Learned estimates of DFT results for materials that may not exist (not simulated directly)

[ML-r²SCAN+rVV10] Bi (0001) bonded to YF3 (010) (remark: this method failed a lab check): work of separation = 0.21 J/m²
[ML-r²SCAN+rVV10] Al3Sc (111) bonded to VSi-terminated V3Si (001) (remark: this method failed a lab check): work of separation = 3.25 J/m²
[ML-r²SCAN+rVV10] Cu3Au(111) on Sr-ended SrSnO3(010) (orthorhombic perovskite structure) (remark: this method failed a lab check): work of separation = 0.84 J/m²
[ML-r²SCAN+rVV10] Zn (0001) bonded to MoSi-terminated Mo3Si (001) (remark: this method failed a lab check): work of separation = 2.59 J/m²
[ML-r²SCAN+rVV10] Al(001) on Ti-ended PbTiO3(100) (tetragonal perovskite structure) (remark: this method failed a lab check): work of separation = 1.34 J/m²
[ML-r²SCAN+rVV10] Cd (0001) bonded to La-terminated La2SiO5 (010) (remark: this method failed a lab check): work of separation = 0.59 J/m²
[ML-r²SCAN+rVV10] V (110) bonded to Mo2C (111) (remark: this method failed a lab check): work of separation = 4.75 J/m²
[ML-r²SCAN+rVV10] Cu (001) bonded to AlF3 (01−12) (remark: this method failed a lab check): work of separation = 0.43 J/m²
[ML-r²SCAN+rVV10] Sn (100) bonded to LaPO4 (010) (remark: this method failed a lab check): work of separation = 0.38 J/m²
[ML-r²SCAN+rVV10] Cr (110) bonded to YVO4 (100) (remark: this method failed a lab check): work of separation = 1.51 J/m²
[ML-r²SCAN+rVV10] Cr (110) bonded to MgO (110) (remark: this method failed a lab check): work of separation = 2.45 J/m²
[ML-r²SCAN+rVV10] Rh (111) bonded to TiC (110) (remark: this method failed a lab check): work of separation = 5.29 J/m²
[ML-r²SCAN+rVV10] Ag (001) bonded to BeO (11−20) (remark: this method failed a lab check): work of separation = 0.52 J/m²
[ML-r²SCAN+rVV10] Li (110) bonded to WC-terminated W2C (110) (remark: this method failed a lab check): work of separation = 2.68 J/m²
[ML-r²SCAN+rVV10] Ba (110) bonded to MoO2 (100) (remark: this method failed a lab check): work of separation = 1.97 J/m²
[ML-r²SCAN+rVV10] Zr (0001) bonded to LiGaO2 (100) (remark: this method failed a lab check): work of separation = 3.30 J/m²
[ML-r²SCAN+rVV10] Co (0001) bonded to Hf-terminated HfB2 (0001) (remark: this method failed a lab check): work of separation = 5.00 J/m²
[ML-r²SCAN+rVV10] CuZn(110) on B-ended NbB2(0001) (aluminium diboride structure) (remark: this method failed a lab check): work of separation = 3.02 J/m²
[ML-r²SCAN+rVV10] Os (0001) bonded to Sc-terminated ScB2 (0001) (remark: this method failed a lab check): work of separation = 4.84 J/m²
[ML-r²SCAN+rVV10] Al (001) bonded to TiSi (210) (remark: this method failed a lab check): work of separation = 2.26 J/m²
[ML-r²SCAN+rVV10] Rh (111) bonded to Re-terminated ReB2 (0001) (remark: this method failed a lab check): work of separation = 5.67 J/m²
[ML-r²SCAN+rVV10] V (110) bonded to BaWO4 (001) (remark: this method failed a lab check): work of separation = 1.84 J/m²
[ML-r²SCAN+rVV10] Ca(111) on GeO2(101) (rutile structure) (remark: this method failed a lab check): work of separation = 3.64 J/m²
[ML-r²SCAN+rVV10] Bi (0001) bonded to AlF3 (11−20) (remark: this method failed a lab check): work of separation = 0.19 J/m²